Estimated by a model fitted to DFT

monoclinic HfO2, tantalum replacing hafnium paired with tungsten replacing hafnium (Ta_{Hf}–W_{Hf}) by ML-HSE06 hybrid DFT → binding energy (positive if they attract) (Ta_Hf(+1) + W_Hf(+1) → Ta_Hf–W_Hf(+2)) -0.12 eV